ML-DFT-r2SCAN gives a (111) slab of cubic CuTcZr2 in Fm-3m, #225 a vacuum work function of 3.5 eV.
ML-DFT-r2SCAN predicts that La2AlWN5 in P42/mbc (remark: without LO-TO splitting) has a highest phonon wavenumber at q = 0 (without LO–TO splitting) of 920 cm-1.
ML-DFT-r2SCAN predicts that rhombohedral La2O6RhZn in R-3, #148 has a bulk elastic modulus of 170 GPa.
ML-DFT-r2SCAN gives a neutral vacant germanium site (Va_Ge) in tetragonal GePd2V in P4/mmm, #123 (in the germanium-rich limit) an energy of formation of 1.2 eV.
ML-r2SCAN+rVV10, without spin-orbit coupling, over all directions gives NaLiPd2F6 in R3 an electron band mass of 7 m₀.
ML-DFT-r2SCAN predicts that triclinic C8Sc3Zr6 in P1, #1 has a plasma frequency ωp of 2.4 eV.
an ML model of a dielectric-dependent hybrid with spin–orbit coupling predicts that the LaInO3/BaZr0.25Ti0.75O3 interface, (001) orientation, at the in-plane lattice constant of BiYO3 (remark: this method failed a lab check) has a valence band offset ΔEv (positive if lower in the second layer) of -0.1 eV.
ML-DFT-r2SCAN predicts that monoclinic Ge2MnPd3S6Si2 in C2/m, #12 (T = 300 K) has a lattice thermal conductivity without isotope scattering of 3 W m-1 K-1.